# Estimates from a network trained on simulations for possibly hypothetical materials

When 1L BiOI contacted by Nb2CS2 is calculated with ML-r²SCAN+rVV10 with HSE06 band edges (remark: this method failed a lab check), the electron barrier height is 0.89 eV.
When 1L PtSe2 contacted by Pt3Sn(111) is calculated with ML-r²SCAN+rVV10 with HSE06 band edges (remark: this method failed a lab check), the electron barrier height is 0.95 eV.
We ran ML-r²SCAN+rVV10 with HSE06 band edges on 1L GeSe contacted by Ir(100) (remark: this method failed a lab check) and found that its electron barrier height is 0.72 eV.
When 1L MoS2 contacted by As(0001) is calculated with ML-r²SCAN+rVV10 with HSE06 band edges (remark: this method failed a lab check), the electron barrier height is 0.28 eV.
When 1L HfSe2 contacted by RhTe2 is calculated with ML-r²SCAN+rVV10 with HSE06 band edges (remark: this method failed a lab check), the electron barrier height is 0.33 eV.
We ran ML-r²SCAN+rVV10 with HSE06 band edges on 1L WSi2N4 contacted by Pt3Sn(111) (remark: this method failed a lab check) and found that its electron barrier height is 1.56 eV.
When 1L ZrSe2 contacted by RhTe2 is calculated with ML-r²SCAN+rVV10 with HSE06 band edges (remark: this method failed a lab check), the electron barrier height is 0.27 eV.
We ran ML-r²SCAN+rVV10 with HSE06 band edges on 1L MoSe2 contacted by Zn(10-10) (remark: this method failed a lab check) and found that its electron barrier height is 0.71 eV.